crystal	symmetry	functional	elastic modulus c13 [GPa]
CoTiTaO6	P4_2nm	ML-r²SCAN+U	165